Compound, Symmetry, Case, Functional, WF [eV]
(011) intermetallic La3InGa surface, Fmmm, -, ML-DFT-r2SCAN, 2.85
(100) intermetallic LaGa4 surface, C2/m, -, ML-DFT-r2SCAN, 3.82
thallium rhodium oxide (TlRh3O6), Cmmm, (111) slab, ML-DFT-r2SCAN, 5.10
Mn2AsS4, Pnma, (101) surface, ML-DFT-r2SCAN, 5.36